According to ML-r2SCAN meta-GGA, Ir2GeO6 in P63/mcm has a maximum magnetic moment on an individual atom of 0.32 Bohr magnetons. At the ML-r2SCAN meta-GGA level, PbICl in Pmmm shows a phonon cutoff frequency of 198 1/cm. At the ML-r2SCAN meta-GGA level, Si2ZrPd in P4/mmm shows a σ_abs/V for a small spherical nanoparticle in water at λ = 400–700 nm of 14 μm²/μm³. According to ML-r2SCAN meta-GGA, CaCoSbTi₂ in I4̄m2 has an interband ε_2 at 5 eV of 7.7.